A machine-learned model estimated all of the following values to approximate the stated functional; they are not calculations or measurements. Some random noise has been added.

Q: What is the ML-predicted r2SCAN relaxed work of adhesion for S-ended Ti2SC(0001) (211 MAX structure) coated with Sb(0001), with 1.86 ML of F at the boundary (remark: not checked against measurements)? A: about 0.4 J/m².
For Ta(110)/C-ended Ti3AlC(111) (antiperovskite structure) with 1.04 ML of Cl between film and substrate (remark: this method has passed no lab check, and failed one on pairs that react), the relaxed work of separation (cost per unit area of detaching the film, with the impurity on the more favourable face) at the ML-predicted r2SCAN+rVV10 level of theory is 2.8 J/m2.
Using ML-predicted r2SCAN, we find that the separation energy per unit area (after relaxation, impurity kept on the side that minimizes the energy) for the Pd(111)/Hf-ended SrHfO3(101) (orthorhombic perovskite structure) interface after the addition of an amount of C equivalent to 0.14 ML (remark: not checked against measurements) is about 0.94 J/m2.
For the work of separation (relaxed, with the impurity staying on whichever surface gives the lower energy) of TiN(001) bonded to corundum-type Al2O3(0001) with 9.2e14 atoms/cm² of C in between (remark: this method failed a lab check: a work of adhesion's change between two substrates), ML-predicted r2SCAN+rVV10 yields 1.1 J/m2.
As for Pd(001) deposited over 13.3 atoms of F per square nanometre on RuO2(110) (rutile structure) (remark: this method has passed no lab check, and failed one on pairs that react), the work of separation (relaxed separated slabs minus the joined interface, per unit area, with the impurity on its preferred side) with ML-predicted r2SCAN+rVV10 comes out at 1.4 J/m2.
The short answer is that the ML-predicted r2SCAN+rVV10 relaxed work of separation (impurity left on the energetically preferred surface) for Ta(110) on Ti-ended Ti5Si3(0001) (Mn5Si3 structure) with F impurities at 9.8e14 cm⁻² where the two meet (remark: this method has passed no lab check, and failed one on pairs that react) is 1.3 J/m2.
Our ML-predicted r2SCAN+rVV10 estimate of the relaxed work of separation for an overlayer of Os(0001) on W-ended WC(0001) (tungsten carbide structure) with Si at 5.7 atoms per nm² at the buried interface (remark: this method has passed no lab check, and failed one on pairs that react) is 3.7 J/m2.
Using ML-predicted r2SCAN, we find that the relaxed separation work for the NiAl(110)/rhombohedral perovskite-type LaAlO3(10-10) interface after the addition of 0.21 ML of N (remark: not checked against measurements) is about 1.0 J/m2.
Method: ML-predicted r2SCAN; property: relaxed film-substrate work of separation; structure: a layer of Rh(111) on a substrate of Al2O3(0001) (corundum structure) with B at a dose of 6.4e14 cm^-2 sandwiched between them (remark: not checked against measurements); value: 2.5 J/m2.
With the ML-predicted r2SCAN functional, the relaxed work of adhesion for the interface between Tl(0001) and ζ-Fe2N-type Mo2C(110) containing H at 13.4 atoms per nm² (remark: not checked against measurements) works out to 0.8 J/m2.
ML-predicted r2SCAN | an overlayer of Pd(001) on rock salt-type MgO(110) with a sheet density of 4.0e14 H atoms per cm² at the buried interface (remark: not checked against measurements) | relaxed work of adhesion | 1.57 J/m2
For the relaxed work of separation of the Cu(111)/anti-rutile-type Ti2N(111) stack with 6.2e14 atoms/cm² of F between the layers (remark: not checked against measurements), ML-predicted r2SCAN yields about 0.1 J/m2.
ML-predicted r2SCAN+rVV10 | Sn(100) on Mo2B(101) (CuAl2 structure) with 1.25 ML of Mn where the two meet (remark: this method has passed no lab check, and failed one on pairs that react) | relaxed separation energy per unit area | 3.3 J/m²
